{"formula": "melt-quenched amorphous Ge₁₅Te₈₀Se₅", "xc": "ML-r²SCAN+rVV10", "remark": "a learned potential made the glass", "formation energy per atom [eV atom⁻¹]": 0.08}